Formula	Theory	Remark	Young's modulus (Y) [GPa]
a-Si0.57Na0.43O1.35	ML-r²SCAN+rVV10	a learned potential made the glass	50
a-Sn0.09Sb0.22Se0.69	ML-r²SCAN+rVV10	a learned potential made the glass	20
a-Nb0.09Ge0.41Se0.5	ML-r²SCAN+rVV10	a learned potential made the glass	30
a-Zn0.65Ga0.14Sn0.13Al0.08O1.24	ML-r²SCAN+rVV10	a learned potential made the glass	105